crystal	space group	functional	result
HfNbSbS3O3	P-1, No. 2	ML-r²SCAN	longitudinal sound speed 4.2 km/s
SrGa2B2O7	Cmcm, No. 63	ML-r2SCAN+rVV10 shifted to the HSE06 gap	Abbe number 61